Li2Cu3Al in R-3m, (10-11) surface by ML-r2SCAN => surface energy 1.2 J/m2
(10-14) Fe surface in R-3m, no. 166 by ML-r²SCAN+rVV10 => surface energy 2.6 J/m2
Ca3ZnTe4O16 in P-3, (0001) surface by ML-r2SCAN => surface energy 0.6 J/m2
(131) Ca5Zn surface in Cmcm, no. 63 by ML-LDA => surface energy 0.6 J/m2
(001) W5Mo4 surface in C2/m, no. 12 by ML-r2SCAN => surface energy 3.4 J/m2
(22-1) Ti3TeIr3S13 surface in C2, no. 5 by ML-r²SCAN+rVV10 => surface energy 0.6 J/m2
(110) Ba2Zn3Se5 surface in Cmcm, no. 63 by ML-r2SCAN => surface energy 0.4 J/m2
(130) SrAl2O4 surface in Cmcm, no. 63 by ML-r2SCAN => surface energy 0.7 J/m2